Rough figures, taken from calculations and perturbed at random

1. β-Si3N4, V_N-H_i complex: approximate HSE06 binding energy when E_F lies at the valence band's top -1.01 eV
2. α-Al2O3, 1NN complex of Ge occupying one Al site with the C-on-Al substitution: approximate HSE06 binding energy (positive if they attract) (between neutral defects) 2.27 eV
3. ZrSiO4 [I41/amd], N in interstitial configuration with charge -3, zircon-type: approximate r2SCAN migration barrier (in all three dimensions) 1.33 eV
4. BAs, interstitial S, q = 0, zinc-blende: approximate r2SCAN migration energy (in all three dimensions) 1.19 eV
5. baddeleyite-type HfO2, interstitial O next to interstitial O: approximate HSE06 (remark: O_i–O_i(-4) may not be converged) binding energy (positive if they attract) (Fermi level at the conduction band's bottom) -0.35 eV
6. zinc-blende GaSb [F-43m], gallium vacancy: approximate HSE06 E(-1/-2) − E_VBM 0.37 eV
7. 4H-SiC [P63mc], Sc_Si-Si_C complex: approximate HSE06 binding energy (Fermi level at mid-gap) -0.51 eV
8. bulk 2H-WSe2, complex of N in place of one Se atom and P on the Se site: approximate HSE06 binding energy for N_Se(0) + P_Se(0) → N_Se–P_Se(0) 0.15 eV